Zr4CP2N (space group P-3m1) by ML-DFT-r2SCAN → predicted VBM–CBM gap 0.0 eV
MgCl2(0001) (P-3m1) on a BaTiO3(110) (P4mm) substrate by ML-r2SCAN+rVV10 with HSE06 band edges → valence-band offset (MgCl2 minus BaTiO3) -2.1 eV